Properties predicted by machine learning (not calculations):

Calculations on an In0.8125Al0.1875P/In0.8125Al0.0625Ga0.125As0.375P0.625 heterostructure (substrate: GaAs(001)) with ML-HSE06 + spin-orbit coupling (remark: this method failed a lab check) yield a valence band offset Ev(In0.8125Al0.1875P) − Ev(In0.8125Al0.0625Ga0.125As0.375P0.625) of -0.34 eV.
Calculations on an In0.0625Al0.6875Ga0.25N/Al0.1875Ga0.8125N heterostructure (substrate: GaN(0001)) with ML-HSE06 + spin-orbit coupling (remark: this method failed a lab check) yield a valence band offset Ev(In0.0625Al0.6875Ga0.25N) − Ev(Al0.1875Ga0.8125N) of -0.25 eV.
Calculations on an InAs0.125P0.875/MgSe0.9375Te0.0625 heterostructure (substrate: InP(001)) with ML-HSE06 + spin-orbit coupling (remark: this method failed a lab check) yield a valence band offset Ev(InAs0.125P0.875) − Ev(MgSe0.9375Te0.0625) of 1.08 eV.
Calculations on AlAs0.625P0.375/Zn0.6875Cd0.1875Mg0.125S0.75Te0.25 on GaAs0.125P0.875(110) with ML-HSE06 + spin-orbit coupling (remark: this method failed a lab check) yield a valence band offset Ev(AlAs0.625P0.375) − Ev(Zn0.6875Cd0.1875Mg0.125S0.75Te0.25) of 0.19 eV.